Machine-learning estimates, not calculations

With ML-HSE06 hybrid DFT, we obtain for C on O's site next to interstitial Co in monoclinic ZrO2 [P21/c] (remark: shallow levels aren't counted) a trap level E_t − E_v (+/0) of 2.77 eV. With estimated r2SCAN meta-GGA, we obtain for diffusion of interstitial Ni in 3C-carborundum [F-43m] (+2 charge state) a migration barrier of 2.83 eV. Calculations on the In_Hf–K_i pair in monoclinic hafnium dioxide with estimated HSE06 hybrid DFT (remark: shallow levels aren't counted) yield a trap level E_t − E_v (+/0) of 0.36 eV.